{"formula": "BiIn4Se3", "sg": "C2/c", "case": "(010) surface", "xc": "ML-RPBE", "electron work function [eV]": 4.0}